Surrogate-model predictions

4H-SiC, B occupying one C site next to substitutional Zn on the C site / ML-HSE06 / binding energy (positive if they attract) (between neutral defects) 1.29 eV
diamond, Si on C's site next to Sn on C's site / ML-predicted HSE06 / binding energy (positive if they attract) (Si_C(0) + Sn_C(0) + 2 h⁺ → Si_C–Sn_C(+2)) -1.79 eV
baddeleyite-type HfO2, 1NN complex of one N atom in an interstitial position with an interstitial Li atom / surrogate HSE06 / binding energy of the -2 complex 1.29 eV
Hf0.5Zr0.5O2 in hafnia's polar orthorhombic form, with Hf and Zr in alternate (001) planes, complex of substitutional titanium on the zirconium sublattice and interstitial copper / ML-estimated HSE06 / defect-pair binding energy for Ti_Zr(0) + Cu_i(+1) → Ti_Zr–Cu_i(+1) 0.37 eV
wurtzite GaN, nearest-neighbour pair of the V_Ga defect and Si on the Ga sublattice / ML-predicted HSE06 / binding energy when E_F lies at the conduction band's bottom 1.57 eV
zinc-blende SiGe, Cr_i defect as a nearest neighbour of the Ni interstitial, an ordered alloy / ML-predicted HSE06 / complex binding energy for total charge +2 0.26 eV
β-Ga2O3 (C2/m), F_O substitution next to P on the O site / surrogate HSE06 / binding energy of the pair in charge state 0 0.72 eV
alpha-Al2O3 (R-3c), nearest-neighbour pair of substitutional Zn on the Al site and interstitial Fe / ML-estimated HSE06 / Fermi-level-dependent binding energy at mid-gap 0.73 eV
2H-WS2 (P63/mmc), complex of substitutional Ga on the W sublattice and a H interstitial / surrogate HSE06 / stabilization energy of the pair in Ga_W(-2) + H_i(+1) → Ga_W–H_i(-1) 1.48 eV
rutile TiO2, interstitial Cl in the first coordination shell of one Nb atom in place of a host Ti atom / surrogate HSE06 / binding energy (Fermi level at the host's own trapped hole's level) 0 eV
alpha-quartz SiO2 (P3221), complex of substitutional Y on the Si site and C occupying one O site at nearest-neighbour separation / estimated HSE06 / binding energy of the -1 complex 0.04 eV
Si-I, P_Si-Mn_i pair / ML-predicted HSE06 / binding energy of the pair in charge state +2 -0.32 eV
monoclinic ZrO2, P on O's site next to P on Zr's site / ML-HSE06 / binding energy (positive if they attract) (Fermi level at the host's own trapped hole's level) 0.42 eV
wurtzite ZnO (P63mc), C substituting for O in the first coordination shell of the Be-on-Zn substitution / surrogate HSE06 / binding energy in the neutral charge state 0.13 eV
wurtzite AlN, vacancy on the nitrogen site beside arsenic in place of one nitrogen atom / ML-predicted HSE06 / binding energy with the Fermi level at the valence band's top -1.37 eV
ZB GaAs, Te_As-Cl_i pair / ML-predicted HSE06 / defect-pair binding energy for Te_As(+1) + Cl_i(-1) → Te_As–Cl_i(0) 0.51 eV